Estimated by a model fitted to DFT

Q: What does ML-estimated HSE06 give for the nearest-neighbour configuration of P at a site normally held by O and C occupying one Al site in α-Al2O3?
A: The binding energy (positive if they attract) (between neutral defects) is 5.03 eV.

Q: What does estimated HSE06 give for Si on Ga's site next to interstitial Mn in wurtzite GaN?
A: The complex binding energy with E_F at the valence band's top is -1.54 eV.

Task: estimate the ML-predicted HSE06 result for an yttrium-for-silicon substitution adjacent to the vanadium interstitial in quartz (silicon(IV) oxide) (P3221, No. 154).
Answer: binding energy (positive if they attract) (between neutral defects) 5.29 eV

Task: estimate the surrogate HSE06 result for an extra, interstitial C atom next to a Cu interstitial in Si-I.
Answer: pair binding energy (C_i(-1) + Cu_i(0) → C_i–Cu_i(-1)) 1.61 eV

Q: What does estimated HSE06 give for Fe on Ge's site next to Ta on Ge's site in quartz-type GeO2?
A: The binding energy of the neutral pair is 3.11 eV.

Task: estimate the ML-HSE06 result for the 1NN complex of a single Cu interstitial with the S_C substitutional defect in 4H-SiC.
Answer: binding energy (positive if they attract) (S_C(+1) + Cu_i(0) → S_C–Cu_i(+1)) 1.46 eV

Q: What does ML-estimated HSE06 give for a nearest-neighbor pair of magnesium substituting for tungsten and carbon substituting for selenium in 2H-WSe2 (P63/mmc)?
A: The reaction energy gain for C_Se(0) + Mg_W(0) → C_Se–Mg_W(0) is 0.98 eV.

Q: What does surrogate HSE06 give for Sb substituting for Ge paired with W substituting for Ge in diamond-cubic Ge (Fd-3m)?
A: The binding energy (positive if they attract) (between neutral defects) is 0.38 eV.

Task: estimate the ML-estimated HSE06 result for the Be_Zn-Sc_Zn complex in InGaZnO4 (P2/m) (an ordered alloy).
Answer: E_B (neutral) 0.14 eV

Q: What does estimated HSE06 give for Re on Zr's site next to Sc on Zr's site in HfZrO4 (Pc) (an ordered alloy)?
A: The binding energy with the Fermi level at the host's own trapped hole's level is 0.02 eV.

Q: What does ML-HSE06 give for the Al_C-Li_i pair in diamond?
A: The binding energy (positive if they attract) (Al_C(-1) + Li_i(+1) → Al_C–Li_i(0)) is 1.92 eV.

Task: estimate the ML-estimated HSE06 result for one Ti atom in place of a host Hf atom and one Zr atom in place of a host Hf atom side by side in hafnon, HfSiO4.
Answer: binding energy evaluated at the valence band's top -0.06 eV

Task: estimate the ML-predicted HSE06 result for a complex of the Sc-on-Zr substitution and a single Cu interstitial at nearest-neighbour separation in monoclinic ZrO2 (P21/c).
Answer: energy released by the reaction Sc_Zr(-1) + Cu_i(-1) → Sc_Zr–Cu_i(-2) 0.09 eV

Q: What does ML-predicted HSE06 give for one Zn atom in place of a host B atom with the Ta-on-B substitution as its nearest neighbour in cubic BN?
A: The binding energy (positive if they attract) (Ta_B(+1) + Zn_B(-1) → Ta_B–Zn_B(0)) is 1.01 eV.

Task: estimate the ML-HSE06 result for substitutional Al on the Ce sublattice paired with substitutional Ce on the O sublattice in fluorite CeO2.
Answer: binding energy (Fermi level at mid-gap) 2.85 eV

Q: What does surrogate HSE06 give for Cd on Si's site next to Sb on Zr's site in zircon, ZrSiO4?
A: The binding energy evaluated at mid-gap is 1.08 eV.

Task: estimate the surrogate HSE06 result for one S atom in place of a host Si atom as a nearest neighbour of the C-on-Si substitution in zinc-blende SiGe (an ordered alloy).
Answer: binding energy, neutral complex from neutral partners 0.24 eV

Task: estimate the ML-estimated HSE06 result for a complex of Mo replacing a Ga atom and a Ga atom at an interstitial site in β-Ga2O3.
Answer: E_B (neutral) 0.76 eV

Task: estimate the surrogate HSE06 result for La on Hf's site next to interstitial Be in monoclinic HfO2 (P21/c).
Answer: binding energy (positive if they attract) (La_Hf(-1) + Be_i(+2) → La_Hf–Be_i(+1)) 0.7 eV

Task: estimate the ML-estimated HSE06 result for the Sc-on-Mo substitution immediately neighbouring a vacant Mo site in molybdenite (MoS2) (P63/mmc).
Answer: energy lowering upon pairing, Sc_Mo(-1) + v_Mo(0) + h⁺ → Sc_Mo–v_Mo(0) 1.11 eV

Q: What does ML-HSE06 give for the Cd_In-Mn_i complex in bixbyite In2O3 (Ia-3)?
A: The binding energy (positive if they attract) (Fermi level at mid-gap) is 1.81 eV.

Q: What does estimated HSE06 give for the 1NN complex of an interstitial Li atom with Fe at a site normally held by Zn in wurtzite ZnO?
A: The binding energy of the neutral pair is 0.09 eV.

Q: What does surrogate HSE06 give for the C_Al-Ca_Al complex in wurtzite AlN?
A: The binding energy (positive if they attract) (C_Al(0) + Ca_Al(-1) → C_Al–Ca_Al(-1)) is 0.86 eV.

Q: What does ML-predicted HSE06 give for an As atom occupying a B site next to a La atom occupying a B site in zinc-blende BAs?
A: The binding energy (positive if they attract) (Fermi level at the conduction band's bottom) is 0.08 eV.